Al₃Sc(111) in contact with MoB(110) by ML-r2SCAN+rVV10 (remark: this method failed a lab check) -> work of separation W_sep 3.13 J m-2